Within ML-r2SCAN+rVV10, K2H4TeO6 in Pnc2 is found to have an electron effective mass of 0.62 electron masses. PbC4O4 in I4/mcm was studied in ML-r2SCAN+rVV10, where its electron effective mass equals 1.07 electron masses. Ca$_{2}$Zn$_{8}$CoHgSe$_{8}$S$_{4}$ in P1 was studied in ML-r2SCAN, where its electron effective mass equals 1.99 electron masses. Sr4Te3Cl2 in P-3m1 was studied in ML-r2SCAN, where its electron effective mass equals 0.52 electron masses. LiInZrBr$_{6}$ in P$\bar{3}$1c was studied in ML-r2SCAN+rVV10, where its electron effective mass equals 2.24 electron masses. Tl2UV2Se6 in P-6 was studied in ML-r2SCAN, where its electron effective mass equals 4.4 electron masses. Within ML-r2SCAN+U, ZrMn(PS$_{4}$)$_{2}$ in P$\bar{3}$m1 is found to have an electron effective mass of 1.17 electron masses. K2NaInCl4 in P2/m was studied in ML-r2SCAN+rVV10, where its electron effective mass equals 0.70 electron masses. RbBa$_{2}$P$_{5}$O$_{15}$ in Pc was studied in ML-r2SCAN, where its electron effective mass equals 0.54 electron masses. Cu2SrGeTeSe3 in Cm was studied in ML-r2SCAN+rVV10, where its electron effective mass equals 0.268 electron masses. Within ML-r2SCAN+rVV10, SbOTe$_{7}$Cl$_{5}$ in Pcca is found to have an electron effective mass of 0.88 electron masses. Within ML-r2SCAN, Li$_{2}$B$_{3}$ON$_{3}$ in P$\bar{1}$ is found to have an electron effective mass of 0.75 electron masses. Sn$_{2}$GeBr$_{6}$ in P$\bar{3}$1m was studied in ML-r2SCAN+rVV10, where its electron effective mass equals 0.46 electron masses. Ti$_{3}$SiO$_{6}$ in C2 was studied in ML-r2SCAN+U, where its electron effective mass equals 3.6 electron masses. Within ML-r2SCAN+rVV10, NaSe3 in P1 is found to have an electron effective mass of 0.53 electron masses. olivine-type LiScSiO$_{4}$ was studied in ML-r2SCAN, where its electron effective mass equals 3.8 electron masses. LiBiSiS$_{4}$ in P4/nnc was studied in ML-r2SCAN, where its electron effective mass equals 0.44 electron masses. CaGa2SnO6 in R3 was studied in ML-r2SCAN, where its electron effective mass equals 0.30 electron masses. BaMnO$_{2}$Te in Cmcm was studied in ML-r2SCAN+U+rVV10, where its electron effective mass equals 2.03 electron masses. Within ML-r2SCAN+rVV10, CsMgScTe$_{3}$ in P1 is found to have an electron effective mass of 1.24 electron masses. P$_{14}$H$_{20}$Sb$_{4}$Mo in P6$_{3}$ was studied in ML-r2SCAN+rVV10, where its electron effective mass equals 2.36 electron masses. Within ML-r2SCAN, AgK$_{2}$GdV$_{2}$O$_{8}$ in P$\bar{3}$m1 is found to have an electron effective mass of 2.29 electron masses. ScAlCr2O6 in R3 was studied in ML-r2SCAN+U, where its electron effective mass equals 3.3 electron masses. Ba$_{4}$Mo$_{2}$TeO$_{12}$ in R3m was studied in ML-r2SCAN, where its electron effective mass equals 4.2 electron masses. LaGa3(BO3)4 in R32 was studied in ML-r2SCAN, where its electron effective mass equals 2.73 electron masses. Within ML-r2SCAN+rVV10, C3H10BaNO9V3 in P-1 is found to have an electron effective mass of 16.9 electron masses. Rb$_{2}$IrInO$_{4}$ in P$\bar{3}$m1 was studied in ML-r2SCAN+U, where its electron effective mass equals 0.51 electron masses. Within ML-r2SCAN, ZrTi$_{11}$O$_{24}$ in Cm is found to have an electron effective mass of 3.8 electron masses. Within ML-r2SCAN+rVV10, CsTlAg2I4 in P4/mcc is found to have an electron effective mass of 0.44 electron masses. Within ML-r2SCAN, BaGeO2 in R-3m is found to have an electron effective mass of 0.65 electron masses. Within ML-r2SCAN+rVV10, C8H5FeNO2S in P21/m is found to have an electron effective mass of 7.2 electron masses. Cd$_{2}$Nb$_{2}$O$_{7}$ in Ima2 was studied in ML-r2SCAN, where its electron effective mass equals 0.59 electron masses.